crystal  method  remark  formation energy [eV atom⁻¹]
Ga–Mg–Sb–Te glass (13 at.% Ga, 8 at.% Mg, 45 at.% Sb and 34 at.% Te)  ML-r2SCAN+D3  a learned potential made the glass  -0.2